| crystal | symmetry | system | theory | remark | result |
|---|---|---|---|---|---|
| Cd3Ta2O8 | C2/c | - | ML-DFT (r2SCAN) | - | bulk modulus 115 GPa |
| KNbO3–PbZrxSn1−xO3 (x = 0.75) heterointerface, coherently strained to (001)-oriented PbSnO3 | - | - | an ML model of a dielectric-dependent hybrid + spin-orbit coupling | this method failed a lab check | hole barrier from the first layer into the second -0.51 eV |
| CdGa4As4S | Cm | (101) surface, from the bulk band edges | ML-r2SCAN+rVV10 | - | ionization potential 5.21 eV |
| SrHf4N6 | Cmcm | - | ML-HSE06 with spin-orbit coupling where it matters, averaged at 300 K, over all directions | - | mean hole mass in HSE06 1.18 mₑ |
| BiGaO3–BaZrO3 heterointerface, coherently strained to (001)-oriented PbTiO3 | - | - | an ML model of a dielectric-dependent hybrid + spin-orbit coupling | this method failed a lab check | electron barrier from the first layer into the second 0.91 eV |
| SrWO4 | I41/a | N on O's site | ML-r2SCAN with HSE06 band edges | further charges may be stable | transition level above valence band (0/-1) 2.54 eV |
| Nb2KS4 in bilayer form | - | - | ML-r2SCAN+rVV10 | this method failed a lab check | work of separation 0.355 J/m² |
| K6Fe6PbSi17O48 | P1 | neutral O vacancy defect, O-rich | ML-r2SCAN+U | - | defect formation energy 1.46 eV |